Estimates, from a fitted model

For each compound: ML-estimated elastic constant C12 [GPa]; ML-estimated bulk modulus [GPa]; ML-estimated elastic modulus E [GPa]
Nb0.765Ga0.1B1.9 | 120 260 481
C1 Lu1 Ni2 Si2 | 120 160 198
Ce3H3O7 | 80 105 123
Rb5Ag2I7 | 8 12.7 15.3
Ag1 Cl7 Pd3 | 24 27.9 24.2
Ga0.06Au0.94 | 140 156 66
SiRu3 | 210 278 313
CsDyO2 | 59 86 120
K1 O2 Tm1 | 58 88 142
Li0.97Na0.03 | 10 12.1 8.5
Ge1 O4 Ti1 | 130 215 262
In0.71Zn0.29 | 36 49.7 42.0
HoMn4Ga7.5Si0.5 | 46 99 155
Zn1.83Fe1.17O4 | 140 171 151
Pt0.95Pd0.05 | 240 286 169
Tl0.97Ni0.03 | 33 33.0 16.6
As5 Cu6 | 62 89 98
Ca0.12Mn2.43Al1.98Fe0.47Si2.7Ge0.3O12 (Ia-3d) | 110 178 233
Be1 Hg3 O7 Y2 | 78 108 100
Cd4Ni | 48 68 80
As1 Cr3 O13 Yb1 | 26 49.1 63
La1.36Er0.64O3 | 100 128 139
Pr24Sc5 | 24 32.1 41.9
CsGe2BO6 | 39 79 115